- Hf4InN (P2/m, no. 10): ML-DFT (r2SCAN) plasma frequency 2.6 eV
- NbMoO2 (P21/c): ML-DFT (PBEsol) predicted VBM–CBM gap 0.0 eV
- Fm-3m ZrB12(111) on Pmmn RuB2(001): ML-r²SCAN+rVV10 (remark: this method failed a lab check) work of separation 4.5 J/m2
- SrHf4S8 (Fm-3m, no. 225): ML-DFT (r2SCAN) modulus of rigidity (G) 29 GPa